Calculated results with some random noise added

Task: estimate the approximate HSE06 result for a magnesium–hydrogen defect pair (Mg_Ti–Hᵢ) in anatase (TiO₂) (remark: the host may rearrange around Mg_Ti–H_i(+2); the host may rearrange around Mg_Ti–H_i(+1)).
Answer: (+1/+2) thermodynamic transition level above the valence band edge -0.46 eV